Surrogate-model predictions for materials that may not exist

At the ML-PBEsol+SOC level, orthorhombic Ca2InN (space group Cmcm) shows a resistivity at 300 K of 87 μΩ cm.
At the ML-DFT-r2SCAN level, the (100) surface of ZnSeO4 (space group Pmn21) (from the bulk band edges) shows an ionization potential of 8.64 eV.
At the ML-r2SCAN with HSE06 band edges level, Zr_Ge in trigonal BaGe4O9 (space group P321) (in the growth that favours it most) (remark: further charges may be stable) shows a formation energy with Fermi level in mid gap of 0.66 eV.
At the ML-G0W0 with spin-orbit coupling level, K2Mn2CuHS4 (space group P-1) shows a predicted band gap of 3.28 eV.
According to ML-DFT-r2SCAN, the (0001) face of rhombohedral Si3Ir2Se3 (space group R-3) has an ionization potential of 5.43 eV.
At the ML-r2SCAN+U level, monoclinic MgVO2 (space group C2/m) shows a formation energy of -2.61 eV/atom.
According to ML-r2SCAN+rVV10, amorphous H45B28Ta27 at 1.892 g/cm³ (remark: a learned potential made the glass) has a Young's modulus of 152 GPa.
At the ML-DFT-r2SCAN level, a dilute S solute in Sn (space group Fd-3m) shows a heat of solution from its element of 0.26 eV.
At the ML-r2SCAN+U+rVV10 and HSE06 level, monoclinic Mo(BiF3)2(BiF6)2 (space group P21/c) shows an electronic permittivity of 3.10.
At the ML-DFT-r2SCAN level, monoclinic Y2Cu2Si (space group C2/c) shows a plasma frequency of 2.51 eV.
According to ML-DFT-r2SCAN, HfNbB2 (space group Amm2) has a mean linear thermal expansion at 300 K of 5.5 ppm/K.
According to ML-r2SCAN+D3, amorphous Sb31Se54Si4Te11 (remark: a learned potential made the glass) has a predicted gap without tail states of 1.36 eV.